Estimates from a network trained on simulations for real and hypothetical materials

* tetragonal Ag₂GaAlTe₄ (No. 82), Mg-for-Ga substitution: ML-r²SCAN+rVV10 with HSE06 band edges (remark: further charges may be stable) transition level above valence band (0/-1) 0.03 eV